ML estimates (not first-principles results).

amorphous Zr<sub>0.6</sub>Hf<sub>0.34</sub>Ta<sub>0.06</sub>O<sub>2.03</sub> was studied in ML-r2SCAN with HSE06's shift (remark: a learned potential made the glass; this method failed a lab check), where its predicted Tauc gap energy E<sub>T</sub> equals 5.05 eV.
Within ML-r²SCAN, SrVCd (space group Pnma, #62) is found to have an elastic shear modulus of 18.8 GPa.
amorphous Si<sub>0.15</sub>Sb<sub>0.18</sub>Te<sub>0.5</sub>Se<sub>0.17</sub> was studied in ML-HSE (remark: a learned potential made the glass), where its predicted E<sub>gap</sub> (excl. tail states) equals 1.68 eV.
P63/mmc Ru(10-10) on F-43m CdS(100) was studied in ML-r2SCAN+rVV10 with HSE06 band edges (remark: this method failed a lab check), where its Schottky barrier Φ<sub>n</sub> equals 0.71 eV.